Machine-learning estimates, not calculations

We ran ML-predicted HSE06 on the O_Ga-Al_Ga complex in β-gallium(III) oxide [No. 12] (remark: shallow levels aren't counted) and found that its transition level above valence band (-1/-2) is 3.91 eV.

We ran ML-predicted HSE06 on the Cr_i-Y_Ti complex in anatase titanium dioxide [No. 141] (remark: shallow levels aren't counted) and found that its transition level above valence band (0/-1) is 3.61 eV.

We ran surrogate HSE06 on the N_i-Mg_Ga complex in ZB gallium arsenide (remark: shallow levels aren't counted) and found that its transition level above valence band (0/-1) is 0.71 eV.

When the C_i-C_i complex in zinc blende cadmium telluride is calculated with estimated HSE06 (remark: shallow levels aren't counted), the transition level above valence band (+2/0) is 0.46 eV.

We ran surrogate HSE06 on the Cu_Sr-Cd_Ti complex in tetragonal STO [No. 140] (remark: shallow levels aren't counted) and found that its transition level above valence band (+1/0) is 0.57 eV.

We ran ML-HSE06 on the F_i-Cl_Si complex in diamond cubic silicon (remark: shallow levels aren't counted) and found that its transition level above valence band (+2/+1) is 0.81 eV.

We ran ML-predicted HSE06 on the Ta_Hf-Li_Hf complex in m-hafnia (remark: shallow levels aren't counted) and found that its transition level above valence band (+2/+1) is 0.46 eV.

When the Cu_i-Cr_i complex in sapphire (aluminum oxide) is calculated with ML-HSE06 (remark: shallow levels aren't counted), the transition level above valence band (+1/0) is 6.77 eV.

We ran surrogate HSE06 on C on Zn's site next to Zr on Zn's site in wurtzite ZnO [P63mc] (remark: shallow levels aren't counted) and found that its transition level above valence band (+4/+2) is 1.32 eV.

When the P_Si-Bi_Ge complex in zinc blende SiGe (modeled as an ordered alloy) is calculated with ML-HSE06 (remark: shallow levels aren't counted), the transition level above valence band (+1/0) is 0.69 eV.

We ran surrogate HSE06 on the H_i-Be_i complex in hexagonal gallium nitride (remark: shallow levels aren't counted) and found that its transition level above valence band (+3/+1) is 1.44 eV.

We ran ML-HSE06 on the Zr_Si-B_Si complex in β-silicon nitride (remark: shallow levels aren't counted) and found that its transition level above valence band (-1/-2) is 4.94 eV.

When Sr on Hf's site next to a vacancy of Zr in HfZrO4 [Pc] (an ordered alloy) is calculated with ML-estimated HSE06 (remark: shallow levels aren't counted), the transition level above valence band (-2/-4) is 2.07 eV.

We ran estimated HSE06 on the vanadium interstitial neighboring the K interstitial in cubic yttria [No. 206] (remark: shallow levels aren't counted) and found that its transition level above valence band (+3/+2) is 3.07 eV.

We ran ML-predicted HSE06 on the Na_i-S_As complex in cubic boron arsenide [No. 216] (remark: shallow levels aren't counted) and found that its transition level above valence band (+2/0) is 1.03 eV.

We ran surrogate HSE06 on F on P's site next to S on P's site in zinc-blende InP [F-43m] (remark: shallow levels aren't counted) and found that its transition level above valence band (+3/+1) is 0.53 eV.

We ran surrogate HSE06 on the Li_In-Ca_In complex in c-indium(III) oxide (remark: shallow levels aren't counted) and found that its transition level above valence band (-1/-2) is 1.67 eV.

When the Y_Cu-La_Cu complex in cuprite (copper(I) oxide) is calculated with estimated HSE06 (remark: shallow levels aren't counted), the transition level above valence band (+3/+2) is 0.4 eV.

We ran ML-estimated HSE06 on Ge on La's site next to interstitial Cl in hexagonal La2O3 [P-3m1] (remark: shallow levels aren't counted) and found that its transition level above valence band (+3/+2) is 0.35 eV.

We ran surrogate HSE06 on the Sr_Si-Hf_Si complex in sinoite (disilicon dinitride oxide) (remark: shallow levels aren't counted) and found that its transition level above valence band (+1/0) is 0.66 eV.

When the Nb_Zn-La_In complex in IGZO [No. 10] (modeled as an ordered alloy) is calculated with estimated HSE06 (remark: shallow levels aren't counted), the transition level above valence band (+3/+2) is 2.16 eV.

When B on N's site next to Sr on B's site in h-BN [P63/mmc] is calculated with estimated HSE06 (remark: shallow levels aren't counted), the transition level above valence band (-2/-3) is 5.18 eV.

We ran ML-estimated HSE06 on the O_i-Nb_Si complex in α-quartz silica (remark: shallow levels aren't counted) and found that its transition level above valence band (0/-1) is 3 eV.

When the Si_Ge-Al_Ge complex in tetragonal germania is calculated with surrogate HSE06 (remark: shallow levels aren't counted), the transition level above valence band (0/-1) is 0.38 eV.

When the N_i-B_Al complex in zinc blende aluminum arsenide [No. 216] is calculated with ML-HSE06 (remark: shallow levels aren't counted), the transition level above valence band (0/-1) is 0.88 eV.

When P on Sb's site next to interstitial Be in zinc-blende GaSb [F-43m] is calculated with surrogate HSE06 (remark: shallow levels aren't counted), the transition level above valence band (+2/0) is 0.25 eV.

When the Be_i-N_O complex in monoclinic zirconium dioxide [No. 14] is calculated with estimated HSE06 (remark: shallow levels aren't counted), the transition level above valence band (+7/+6) is 0.73 eV.

We ran estimated HSE06 on the Ti_Al-In_La complex in rhombohedral perovskite LAO (remark: shallow levels aren't counted) and found that its transition level above valence band (0/-1) is 5.31 eV.

When interstitial Li next to interstitial vanadium (V, which isn't a vacancy) in 2H-WS2 [P63/mmc] is calculated with surrogate HSE06 (remark: shallow levels aren't counted), the transition level above valence band (+3/+2) is 0.22 eV.

When the Fe_i-Sc_O complex in cubic scandia is calculated with estimated HSE06 (remark: shallow levels aren't counted), the transition level above valence band (0/-1) is 4.55 eV.

We ran ML-estimated HSE06 on the Li_Sn-C_O complex in rutile tin dioxide (remark: shallow levels aren't counted) and found that its transition level above valence band (+1/-1) is 2.52 eV.

When Lu on W's site next to N on Se's site in 2H-WSe2 [P63/mmc] is calculated with ML-predicted HSE06 (remark: shallow levels aren't counted), the transition level above valence band (-1/-2) is 0.78 eV.